Within ML-r²SCAN, orthorhombic NaNb2Fe2As3 [No. 47] is found to have a formation enthalpy of -0.44 eV per atom.
The cobalt–arsenic anti-site defect pair in hexagonal cobalt arsenide [No. 194] (charge: 0) was studied in ML-r²SCAN, where its E_f (close antisite pair) equals 4.47 eV.
Within ML-r2SCAN+rVV10, tetragonal Zn2GeTe4 [No. 121] is found to have a valence-band hole effective mass of 0.49 mₑ.
Within ML-r²SCAN, a neutral missing Mg atom in tetragonal Mg2AgCd8 [No. 123] (Mg-rich) is found to have a defect formation enthalpy ΔHf of 0.47 eV.
the interface of Pb0.5Sr0.5SnO3 with Pb0.5Ba0.5ZrO3 grown on PbSnO3(001) was studied in an ML model of a dielectric-dependent hybrid with spin–orbit coupling (remark: this method failed a lab check), where its conduction band step from Sr0.5Pb0.5SnO3 to Ba0.5Pb0.5ZrO3 equals 1.10 eV.
Within ML-r²SCAN, trigonal La3Ga5SnO14 [No. 150] is found to have a direction-averaged phonon thermal conductivity of the isotopically pure crystal at room temperature from the Boltzmann transport equation with r2SCAN of 1.22 W m⁻¹ K⁻¹.
Within ML-HSE06, monoclinic Ir3As11 [No. 8] is found to have a predicted VBM–CBM gap of 0.55 eV.
Within ML-r²SCAN, the (041) surface of Y2ReP6 [Pbam] is found to have a work function of 4.38 eV.
a Co3Au gate electrode on a-SiO2 was studied in ML-r²SCAN (remark: a learned potential made the glass; this method failed a lab check), where its Φm,eff equals 4.42 eV.
Within an ML model of a dielectric-dependent hybrid with spin–orbit coupling, the interface of Ca0.5Pb0.5Zr0.25Ti0.75O3 with PbHfO3 grown on Sr0.5Pb0.5Zr0.5Ti0.5O3(001) (remark: this method failed a lab check) is found to have a valence band step from PbHfO3 to Ca0.5Pb0.5Zr0.25Ti0.75O3 of 0.33 eV.
Within ML-r2SCAN with HSE06 band edges, interstitial Ca in Ga2(CO3)3 [I213] (in the growth that favours it most) (remark: further charges may be stable) is found to have a formation energy ΔEf with the Fermi level at the center of the bandgap of 2.79 eV.
Within ML-HSE06, GaLaN2 [Pmc21] is found to have a formation enthalpy of -0.87 eV per atom.
Within ML-r2SCAN+rVV10, Cr(110) on top of rock salt-type MgO(110) (remark: this method failed a lab check) is found to have a work of separation W_sep of 2.45 J/m².
In4S3 [P42/m] was studied in ML-r²SCAN, where its K0 equals 24.3 GPa.
Ba6Ag2Zn [Fmmm] was studied in ML-r2SCAN+rVV10, where its K0 equals 15.5 GPa.
ZrSi on top of ZnO(0001) was studied in ML-r²SCAN, where its interfacial energy σ equals -2.32 J/m².
the interface of GaP0.4375As0.5625 with CdS grown on Al0.5Ga0.5P(001) was studied in ML-HSE06 with spin–orbit coupling (remark: this method failed a lab check), where its conduction band step from GaAs0.5625P0.4375 to CdS equals -0.94 eV.
Within ML-r²SCAN, the (010) surface of Ca2(PO4)Cl [Pbcm] is found to have an ionization energy of 6.90 eV.
Within ML-r²SCAN, the (110) surface of YMg2Ga [P4/mmm] is found to have a work function of 3.49 eV.
The (20-1) surface of Nb3Rh7 [C2/m] was studied in ML-r²SCAN, where its r²SCAN adsorption energy of F equals -1.70 eV.
Li3YIn2Se6 [C2/m] was studied in ML-r²SCAN, where its formation enthalpy equals -1.29 eV per atom.
glassy K0.61Te0.29Se0.1 was studied in ML-r2SCAN with HSE06's shift (remark: a learned potential made the glass; this method failed a lab check), where its predicted optical band gap (Tauc) equals 2.15 eV.
The (010) surface of Zn2SeS [Cm] was studied in ML-r2SCAN+rVV10, where its ionization energy equals 6.15 eV.
glassy Fe0.77H0.23 (ρ = 2.110 g/cm³) was studied in ML-r2SCAN+rVV10 (remark: a learned potential made the glass), where its formation energy per atom equals 0.19 eV per atom.